None of the values below was calculated or measured; each is a machine-learned estimate of what the named method would yield. Some random noise has been added.

In ML-predicted HSE06, the cumulative binding energy associated with a cluster of two C and one Si substituted next to a vacancy in germanium (remark: all defects neutral) is 0.33 eV.
Question: For an extra Co atom between lattice sites in the first coordination shell of the Ru-on-W substitution in bulk 2H-WSe2, what is the pair binding energy (neutral charge states, negative if unbound) in ML-predicted HSE06? Answer: 1.2 eV.
System: the K (bcc)/SiGe(110) interface with S on a host lattice site (remark: an idealized interface); functional: ML-predicted r2SCAN; interfacial segregation energy (energy at the preferred interface site, taking the semiconductor interior as zero): about -3.11 eV.
For SiGe (F-43m) containing a single Co interstitial and Ga substituting for Si as nearest neighbours, the pairing energy (isolated neutral defects minus neutral pair, positive if bound) at the ML-predicted HSE06 level of theory is 1.11 eV.
Within the ML-predicted r2SCAN approximation, the relaxed interfacial work of separation for a film of Ca(111) on C-ended tungsten carbide-type WC(0001) with Cl at 6.3 atoms per nm² at the interface (remark: not checked against measurements) takes the value 4.5 J/m2.
For reference, the ML-predicted r2SCAN+rVV10 relaxed work of separation (impurity left on the energetically preferred surface) for Rh(001) bonded to CaTiO3(100) (orthorhombic perovskite structure) with an amount of H equivalent to 0.83 ML in between (remark: this method failed a lab check: a work of adhesion's change between two substrates) is 0.7 J/m2.
For Yb3Si5 on SiGe(001) with one Se atom in place of a host Si atom at the interface (remark: an idealized interface), the bulk-to-interface transfer energy (dopant energy at the best interface site minus that in the semiconductor) at the ML-predicted r2SCAN level of theory is -2.7 eV.
